Mn2ZnCoSiO8 in C2/m, interstitial Mn, in the growth that favours it most by ML-r2SCAN with HSE06 band edges (remark: further charges may be stable) => defect formation enthalpy with the Fermi energy at midgap 2.14 eV
Bi2Ti3Zr2 in C2/m by ML-DFT-r2SCAN => bulk modulus B0 92 GPa
interface between Tm0.6Si0.4O1.7 and GaN by ML-r2SCAN with hybrid band edges (remark: a learned potential made the glass; this method failed a lab check; 4f levels left out) => ΔEc (insulator relative to the semiconductor) 2.56 eV
amorphous zirconium hafnium aluminum lanthanum oxynitride (Zr0.32Hf0.24Al0.24La0.2O1.407N0.248) by ML-DFT-r2SCAN (remark: a learned potential made the glass) => static dielectric constant ε0 20.7
Zn2Si5O12 in P21 by ML-r2SCAN+U, with HSE06's ε∞ => static εr 4.61
Mn5In2N3 in R-3m by ML-DFT-r2SCAN => estimated Eg 0.00 eV
NaCl(100) [Fm-3m]/Ga2Te5(121) [I4/m] by ML-r2SCAN+rVV10 with HSE06 band edges => ΔEv (film relative to the substrate) -2.45 eV
MgZrAs2 in R-3m by ML-r2SCAN+rVV10 => G 50 GPa
In0.625Al0.375As0.25P0.75/In0.75Al0.25As0.9375P0.0625 (substrate: InP(001)) by ML-HSE06+SOC (remark: this method failed a lab check) => ΔEc (second layer relative to the first layer) -0.47 eV
ZrTe in Pm-3m by ML-DFT-r2SCAN => bulk modulus B0 104 GPa
Sn2ZnSr3 (101) surface in Pnma by ML-DFT-r2SCAN => surface formation energy 0.57 J/m^2
1L BiOI/VTe2 interface by ML-r2SCAN+rVV10 => rigid work of separation 0.23 J/m^2